Machine-learning estimates, not calculations

ML-predicted r2SCAN+rVV10 predicts that a body-centered cubic W(111)/orthorhombic NiGe(101) stack has a W_sep of 3.98 J m⁻². ML-predicted r2SCAN+rVV10 predicts that an orthorhombic PtGe(001)/cubic RuAl(110) stack has a W_sep of 3.06 J m⁻². ML-predicted r2SCAN+rVV10 gives a 3C-Ag(110)/full-Heusler Co2FeAl(111) stack a W_sep of 2.72 J m⁻². ML-predicted r2SCAN+rVV10 gives Fd-3m ZrMo2(111) on P-3m1 MgI2(0001) (remark: this method failed a lab check: work of separation) a W_sep of 0.6 J m⁻². ML-predicted r2SCAN+rVV10 gives a tetragonal Ti2N(210)/tetragonal V3B2(100) stack a W_sep of 5.48 J m⁻². ML-predicted r2SCAN+rVV10 gives a trigonal Sc2C(01-11)/MAX-phase Ti2GaN(0001) stack a W_sep of 3.38 J m⁻². ML-predicted r2SCAN+rVV10 gives a TaN(10-11) (P-6m2)/hexagonal Mg(0001) stack a W_sep of 2.58 J m⁻². ML-predicted r2SCAN+rVV10 gives a B32 LiGa(100)/tetragonal YB4(001) stack a W_sep of 2.64 J m⁻². ML-predicted r2SCAN+rVV10 gives R-3m Bi(0001) on Fm-3m BaO(100) (remark: this method failed a lab check: work of separation) a W_sep of 0.37 J m⁻². ML-predicted r2SCAN+rVV10 gives P-3m1 SiTe2(0001) on Pm-3m TiRe(111) a W_sep of 2.89 J m⁻². ML-predicted r2SCAN+rVV10 predicts that P42/mnm Ti2N(210) on I-42d AgGaTe2(103) (remark: this method failed a lab check: work of separation) has a W_sep of 2.47 J m⁻². ML-predicted r2SCAN+rVV10 gives a hexagonal LiPd(0001)/tetragonal MnIr(110) stack a W_sep of 3.72 J m⁻². ML-predicted r2SCAN+rVV10 predicts that a WC-type ZrTe(11-20)/NaCl-type InTe(111) stack has a W_sep of 1.19 J m⁻². ML-predicted r2SCAN+rVV10 gives Co(0001) on a Mo-terminated Mo3Si(110) substrate (remark: this method has passed no lab check, and failed one on pairs that react) a W_sep of 4.44 J m⁻². ML-predicted r2SCAN+rVV10 predicts that a 413 MAX phase AlTi4N3(0001)/rock-salt ThGe(100) stack has a W_sep of 3.07 J m⁻². ML-predicted r2SCAN+rVV10 predicts that a MgCu2-type NdPt2(110)/cubic antiperovskite Na3OCl(110) stack (remark: this method failed a lab check: work of separation) has a W_sep of 1.43 J m⁻². ML-predicted r2SCAN+rVV10 gives a hexagonal Hf5Si3(10-10)/orthorhombic La2TiO5(100) stack (remark: this method failed a lab check: work of separation) a W_sep of 2.14 J m⁻². ML-predicted r2SCAN+rVV10 gives Im-3m Cr(110) on C2/m BaBiO3(111) (remark: this method failed a lab check: work of separation) a W_sep of 3.76 J m⁻². ML-predicted r2SCAN+rVV10 gives an orthorhombic PdGe(111)/B2 NdHg(110) stack a W_sep of 2.34 J m⁻². ML-predicted r2SCAN+rVV10 predicts that a hexagonal TaB2(10-12)/monoclinic Ga4GeO8(001) stack (remark: this method failed a lab check: work of separation) has a W_sep of 2.71 J m⁻². ML-predicted r2SCAN+rVV10 predicts that a face-centered cubic Al(100)/B1 NdSb(100) stack has a W_sep of 1.2 J m⁻². ML-predicted r2SCAN+rVV10 predicts that a tetragonal TaO2(100)/CaF2-type NiSi2(111) stack has a W_sep of 1.03 J m⁻². ML-predicted r2SCAN+rVV10 predicts that Na(110) on B-ended Ta2B(001) (CuAl2 structure) (remark: this method has passed no lab check, and failed one on pairs that react) has a W_sep of 1.49 J m⁻². ML-predicted r2SCAN+rVV10 predicts that P-62m Pd2Ge(10-10) on C2/m Nb2Se(001) has a W_sep of 1.74 J m⁻².